Estimates for ideal, clean interfaces

Calculations on C2/m Ga2O3(100) with an Ibam Ba2ZnAs2(010) overlayer with ML-r2SCAN+rVV10 yield a work of separation of 0.7 J/m^2.
Calculations on Pm-3m LuPd(110) with a Cmmm Nb5B6(010) overlayer with ML-r2SCAN+rVV10 yield a work of separation of 3.43 J/m^2.
Calculations on Pnma NdGaO3(110) with a P63/mmc Nb2AlC(0001) overlayer with ML-r2SCAN+rVV10 (remark: this method failed a lab check: work of separation) yield a work of separation of 2.78 J/m^2.
Calculations on R-3 MgTiO3(01-12) on Pna21 MgSiN2(010) with ML-r2SCAN+rVV10 yield a work of separation of 3.39 J/m^2.
With ML-r2SCAN+rVV10, we obtain for Pt3Sn(111) on top of MgB2(10−11) (remark: this method has passed no lab check, and failed one on pairs that react) a work of separation of 2.88 J/m^2.
With ML-r2SCAN+rVV10, we obtain for F-43m CdTe(110) with a P21/c Ag2SiS3(001) overlayer a work of separation of 0.28 J/m^2.
Calculations on La(111) on top of diamond-structured C(110) with ML-r2SCAN+rVV10 (remark: this method failed its lab check) yield a work of separation of 3.91 J/m^2.
Calculations on Fm-3m ScSb(100) on Fddd TiSi2(001) with ML-r2SCAN+rVV10 yield a work of separation of 1.72 J/m^2.
Calculations on Pm-3m YMg(111) with a Pm-3n Cr3Si(100) overlayer with ML-r2SCAN+rVV10 yield a work of separation of 2.88 J/m^2.
With ML-r2SCAN+rVV10, we obtain for Cmcm Ta3N5(001) with an I-42m Cu2ZnGeS4(110) overlayer a work of separation of 1.05 J/m^2.
With ML-r2SCAN+rVV10, we obtain for P6/mmm NbAu2(10-10) with a Pm-3m TbMg(110) overlayer a work of separation of 3.2 J/m^2.
Calculations on Im-3m Na(110) on I4/mmm Bi2O2Se(103) with ML-r2SCAN+rVV10 (remark: this method failed a lab check: work of separation) yield a work of separation of 0.99 J/m^2.